# Neural-network predictions for materials that may not exist

* amorphous Al₁₅In₁₀Te₄₉Se₂₆: ML-r2SCAN+rVV10 (remark: a learned potential made the glass) formation energy -0.32 eV/atom
* amorphous Y82Si18 oxide: ML-r2SCAN+rVV10 (remark: a learned potential made the glass) formation energy -3.70 eV/atom